Neural-network predictions.

CdCN<sub>2</sub>(01-12) (R-3m)/RbCl(100) (Fm-3m) junction | ML-r2SCAN+rVV10 with HSE06 band edges | valence offset (film less substrate): 2.04 eV
monoclinic I6 Nb1 Tl2 [C2/m, monoclinic] | ML-r2SCAN+rVV10 | hole mass: 1.92 m_e
PdPtCu [I4mm] | ML-r²SCAN | plasma frequency: 6.46 eV
tetragonal Al3 Pd2 Pt1 [P4/mmm, tetragonal] | ML-r²SCAN | shear modulus: 54 GPa
orthorhombic Bi1 Cd1 P14 [Pnma, orthorhombic] | ML-HSE | predicted band gap: 0.00 eV
TiPt<sub>8</sub>/AlGaAs<sub>2</sub>(110) contact | ML-r2SCAN with HSE06 band edges (remark: this method failed a lab check) | electron barrier: 0.89 eV
orthorhombic Ba2 In5 P5 [Pnma, orthorhombic], S dopant on a P site (S<sub>P</sub>) | ML-DD-RSH-CAM (remark: further charges may be stable) | transition level above valence band (+1/0): 0.79 eV
amorphous Sc58Si42 oxide | an ML model of a learned potential | density: 3.14 g/cm³
Ru<sub>2</sub>Si/GaAs(001) contact | ML-r²SCAN | interface energy: 1.13 J/m²
monoclinic Ba1 Fe2 Sc2 [C2/m, monoclinic] | ML-r²SCAN | formation energy: 0.17 eV per atom
HfZn<sub>2</sub>/ZnO(10-10) contact | ML-r2SCAN with HSE06 band edges (remark: this method failed a lab check) | electron barrier: -0.35 eV
AlAs0.6875Sb0.3125/In0.6875Al0.3125As on InP(001) | ML-HSE06 with spin–orbit coupling (remark: this method failed a lab check) | electron barrier from the first layer into the second: -0.51 eV